A fitted model's guesses for possibly hypothetical materials (not simulated directly):

Crystal; Space group; Method; Result
tetragonal BaSr₁₂; I4/mmm, No. 139; ML-DFT-r2SCAN; plasma frequency 2.07 eV
trigonal LaCaAl₂Sb₂; P3̄m1, No. 164; ML-DFT-r2SCAN; plasma frequency 3.54 eV
tetragonal Sc₁₅Zn₂Cu₄Ag₃Rh₆; P4/mbm, No. 127; ML-DFT-r2SCAN; plasma frequency 3.54 eV
Zr2Ge; Pnma; ML-DFT-r2SCAN; plasma frequency 2.56 eV
Ta48Al2In14SbN7; P3m1; ML-DFT-r2SCAN; plasma frequency 2.07 eV
tetragonal LaBiSe₄; P4/nmm, No. 129; ML-DFT-r2SCAN; plasma frequency 4.83 eV
Tb2Rh3Sn5; P-6m2; ML-DFT-r2SCAN; plasma frequency 3.39 eV
tetragonal Nd₂Hf₂SbPtSe₃; P4/nmm, No. 129; an ML model of the bands' velocities (r2SCAN, with PBEsol's spin-orbit correction); plasma energy in r2SCAN 3.45 eV
SrRhCu; Imma; ML-DFT-r2SCAN; plasma frequency 3.57 eV
orthorhombic Pt₆ZnSn; Cmmm, No. 65; ML-DFT-r2SCAN; plasma frequency 3.92 eV
rhombohedral Ba₉Mg₅Ga₆Ag₃₀Pd; R3̄, No. 148; ML-DFT-r2SCAN; plasma frequency 2.51 eV
orthorhombic Ba₂LaRu₂; Immm, No. 71; ML-DFT-r2SCAN; plasma frequency 3.06 eV
monoclinic Mg₅In₁₀Pd₂Pt; C2/m, No. 12; ML-DFT-r2SCAN; plasma frequency 5.20 eV
monoclinic Ca₅Zn₂; C2/c, No. 15; ML-DFT-r2SCAN; plasma frequency 2.51 eV
tetragonal Ru₃NbZn₂; P4/mmm, No. 123; ML-DFT-r2SCAN; plasma frequency 5.16 eV
tetragonal InGa₉Al₂; P4/mmm, No. 123; ML-DFT-r2SCAN; plasma frequency 9.44 eV